Estimated by a model fitted to DFT

formula & system & method & remark & result \\
\hline
4H-SiC & single Sc atom replacing C as a nearest neighbour of one Mg atom in place of a host Si atom & ML-estimated HSE06 & shallow levels aren't counted & location of ε(+1/0) above the valence band edge 0.98 eV \\
monoclinic HfO2 & Si_Hf-Mn_i complex & ML-HSE06 & - & reaction energy gain for Si_Hf(0) + Mn_i(+3) → Si_Hf–Mn_i(+3) 1.83 eV \\